Estimated by a model fitted to DFT

Within surrogate r2SCAN+rVV10, fluorite-type PtIn₂(110) grown on chalcopyrite CuInTe₂(110) (remark: this method failed a lab check: work of separation) is found to have an ideal work of separation (W_sep) of 1.1 J m-2.
cubic LuMg(110) grown on cubic YH₂(111) was studied in surrogate r2SCAN+rVV10, where its ideal work of separation (W_sep) equals 1.59 J m-2.
Within surrogate r2SCAN+rVV10, B2 NdHg(100) grown on CsCl-type TiTc(111) is found to have an ideal work of separation (W_sep) of 3.66 J m-2.
R-3m Pt2Te3(0001) on I4/mcm Hf2Si(101) was studied in surrogate r2SCAN+rVV10, where its ideal work of separation (W_sep) equals 1.52 J m-2.
F-43m InSb(110) on F-43m YNiSb(110) was studied in surrogate r2SCAN+rVV10, where its ideal work of separation (W_sep) equals 1.79 J m-2.
tetragonal AgInS₂(110) grown on cubic Ag₂O(110) was studied in surrogate r2SCAN+rVV10, where its ideal work of separation (W_sep) equals 1.24 J m-2.
cubic KZnF₃(110) grown on antifluorite K₂Te(110) was studied in surrogate r2SCAN+rVV10, where its ideal work of separation (W_sep) equals 0.74 J m-2.
hexagonal Nb₃Se₄(10-10) grown on 3C-Ag(100) was studied in surrogate r2SCAN+rVV10, where its ideal work of separation (W_sep) equals 1.24 J m-2.
hexagonal TiB₂(0001) grown on TiSi₂(001) (Fddd) was studied in surrogate r2SCAN+rVV10, where its ideal work of separation (W_sep) equals 4.65 J m-2.
tetragonal Ba₃In₂O₆(001) grown on sulvanite-type Cu₃TaTe₄(100) was studied in surrogate r2SCAN+rVV10, where its ideal work of separation (W_sep) equals 0.74 J m-2.
Within surrogate r2SCAN+rVV10, cubic Pd₁₆S₇(110) grown on H-phase Ti₂AlN(0001) is found to have an ideal work of separation (W_sep) of 4.72 J m-2.
orthorhombic Ti₉Se₂(010) grown on tetragonal Nb₅Si₃(100) was studied in surrogate r2SCAN+rVV10, where its ideal work of separation (W_sep) equals 2.83 J m-2.
P4/mmm FePt(001) on Pm-3n V3Sb(100) was studied in surrogate r2SCAN+rVV10, where its ideal work of separation (W_sep) equals 4.64 J m-2.
hexagonal Y₅Ge₃(0001) grown on hexagonal Sr(0001) was studied in surrogate r2SCAN+rVV10, where its ideal work of separation (W_sep) equals 1.36 J m-2.
Within surrogate r2SCAN+rVV10, cubic TiRu(100) grown on orthorhombic BiTi₈O₇(010) is found to have an ideal work of separation (W_sep) of 3.59 J m-2.
Within surrogate r2SCAN+rVV10, I-43m Pd16S7(110) on P4/mmm NbRu(101) is found to have an ideal work of separation (W_sep) of 3.98 J m-2.
Within surrogate r2SCAN+rVV10, orthorhombic NiGe(001) grown on wurtzite-stannite Cu₂HgSiS₄(110) (remark: this method failed a lab check: work of separation) is found to have an ideal work of separation (W_sep) of 0.88 J m-2.
Rh(001) on HfSiO4(100) (zircon structure) was studied in surrogate r2SCAN+rVV10 (remark: this method failed a lab check: a work of adhesion's change between two substrates), where its separation work equals 1.25 J m-2.
orthorhombic YBO₃(100) grown on cubic SrSe(100) was studied in surrogate r2SCAN+rVV10, where its ideal work of separation (W_sep) equals 0.9 J m-2.
Within surrogate r2SCAN+rVV10, the interface between In(101) and NaCl(001) (remark: this method failed a lab check: a work of adhesion's change between two substrates) is found to have a separation work of 0.27 J m-2.
Within surrogate r2SCAN+rVV10, Ba(110) on Si-ended Mo5Si3(110) (W5Si3 structure) (remark: this method has passed no lab check, and failed one on pairs that react) is found to have a separation work of 1.9 J m-2.
Within surrogate r2SCAN+rVV10, Pm-3m VIr3(111) on R-3m Bi(0001) is found to have an ideal work of separation (W_sep) of 1.56 J m-2.
cubic NbO(110) grown on hexagonal Ru₂B₃(10-10) was studied in surrogate r2SCAN+rVV10, where its ideal work of separation (W_sep) equals 3.05 J m-2.
Within surrogate r2SCAN+rVV10, orthorhombic Ti₆Ge₅(010) grown on CuAu-type NbIr(110) is found to have an ideal work of separation (W_sep) of 3.97 J m-2.
Within surrogate r2SCAN+rVV10, Cmcm SrSn(001) on Pmmn Cu3Al(021) is found to have an ideal work of separation (W_sep) of 1.58 J m-2.
Within surrogate r2SCAN+rVV10, cubic Fe(100) grown on orthorhombic Ca₂SiO₄(100) (remark: this method failed a lab check: work of separation) is found to have an ideal work of separation (W_sep) of 0.72 J m-2.
Pnma Ca3SiO(100) on C2/c SrGa4O7(001) was studied in surrogate r2SCAN+rVV10, where its ideal work of separation (W_sep) equals 2.17 J m-2.
Within surrogate r2SCAN+rVV10, rhombohedral Zr₃O(10-11) grown on C-type Lu₂Si₂O₇(110) (remark: this method failed a lab check: work of separation) is found to have an ideal work of separation (W_sep) of 1.49 J m-2.
orthorhombic CaSnO₃(001) grown on cubic Si(100) was studied in surrogate r2SCAN+rVV10, where its ideal work of separation (W_sep) equals 2.42 J m-2.
Pnma K2SO4(100) on Fm-3m NaCl(110) was studied in surrogate r2SCAN+rVV10, where its ideal work of separation (W_sep) equals 0.39 J m-2.
Within surrogate r2SCAN+rVV10, the interface between Al(001) and PtCoO₂(11−20) (remark: this method has passed no lab check, and failed one on pairs that react) is found to have a separation work of 3.32 J m-2.
Within surrogate r2SCAN+rVV10, Fm-3m LaMg3(111) on Pm-3m ZrRu(110) is found to have an ideal work of separation (W_sep) of 2.58 J m-2.